Learned estimates of DFT results for known or invented materials

ML-DFT-r2SCAN run on Nb12MnIn3 [Pmmm] finished: ratio of absorption cross-section to particle volume for a small sphere suspended in water at wavelengths of 700 to 1350 nm = 3.5 μm²/μm³
ML-DFT-r2SCAN run on BiTi3Te [P21/m, No. 11] finished: ratio of absorption cross-section to particle volume for a small sphere suspended in water at wavelengths of 700 to 1350 nm = 5.4 μm²/μm³
ML-DFT-r2SCAN run on InTiZrC [P-3m1, No. 164] finished: ratio of absorption cross-section to particle volume for a small sphere suspended in water at wavelengths of 700 to 1350 nm = 5.2 μm²/μm³
ML-DFT-r2SCAN run on Ba2Rh3 [Ibam, No. 72] finished: ratio of absorption cross-section to particle volume for a small sphere suspended in water at wavelengths of 700 to 1350 nm = 5.0 μm²/μm³